Estimated by a model fitted to DFT

formula	space group	case	theory	result
2H-MoS2	P63/mmc	substitutional Al on the Mo sublattice next to substitutional Cu on the Mo sublattice	surrogate HSE06	defect-pair binding energy for Al_Mo(-1) + Cu_Mo(0) → Al_Mo–Cu_Mo(-1) 0.59 eV
B3 AlAs	-	first-neighbour pair formed by the I_As substitutional defect and C on the As sublattice	ML-estimated HSE06	E_B (neutral) 2.36 eV
4H-SiC	-	Mg_Si-S_Si complex	estimated HSE06	binding energy (positive if they attract) (Mg_Si(-2) + S_Si(+1) → Mg_Si–S_Si(-1)) 1.32 eV
ZrSiO4	I41/amd	extra Cl atom between lattice sites directly beside Zn occupying one Zr site	ML-predicted HSE06	binding energy (attraction positive) for Zn_Zr(-2) + Cl_i(+1) → Zn_Zr–Cl_i(-1) 1.86 eV
A-type La2O3	-	vacancy on the La site paired with a Cr_i interstitial	surrogate HSE06	equilibrium binding energy at mid-gap 2.51 eV
anatase (TiO2)	-	nearest-neighbor pair of the O vacancy and Ba in place of one Ti atom	estimated HSE06	equilibrium binding energy at the conduction band's bottom 0.93 eV
hexagonal BN	-	nearest-neighbor pair of Sn at a B site and Mn substituting for B	estimated HSE06	binding energy in the neutral charge state 1.99 eV
zinc-blende GaP	F-43m	single Cu interstitial paired with one Ni atom in an interstitial position at nearest-neighbour distance	estimated HSE06	binding energy (positive if they attract) (Cu_i(-1) + Ni_i(0) → Cu_i–Ni_i(-1)) 0.45 eV